Properties predicted by machine learning for known or invented materials:

Calculations on the Ag2ZnIn2(100) surface [C2/c] with ML-r2SCAN meta-GGA yield a work function Φ of 4.20 eV.